| Formula | Space group | Method | Result |
|---|---|---|---|
| BaZr5O11 | P21/c, No. 14 | ML-r2SCAN meta-GGA | intensity of the strongest IR band 2491 km/mol |
| ScTiZn4Al2 | P4/mmm, No. 123 | ML-r2SCAN meta-GGA | reflectance at a wavelength of 633 nm 51 % |
| GeSb2Te3 | P-3m1, No. 164 | ML-r2SCAN+rVV10 | reflectance at a wavelength of 550 nm 71 % |
| ScHf2O5 | P-1, No. 2 | ML-r2SCAN+U | lattice vibrational free energy at 298 K 37 meV per atom |
| Ba5Sb2S10 | P-42m, No. 111 | ML-r2SCAN meta-GGA | atomic volume 29 Å³ per atom |
| BaSrCa4As4 | P2/m, No. 10 | ML-r2SCAN+rVV10 and r2SCAN | polaron effective mass m*p (electron) 0.9 mₑ |
| Nb2Ga2SiO10 | Cmcm | ML-r2SCAN meta-GGA | intensity of the strongest IR band 3047 km/mol |
| MnTl35Fe5Ge21Pb7 | Cmcm, No. 63 | ML-r2SCAN meta-GGA | electronic density of states at the Fermi level N(EF) 0.33 per eV per atom |